Calculated results with some random noise added

Within approximate r2SCAN, Ge migration by the vacancy mechanism in SiC (F-43m) (3C, on Si's site, paired with a vacancy of Si, charge 0, unpaired electrons: 2) is found to have a migration barrier (in all three dimensions) of 4.66 eV.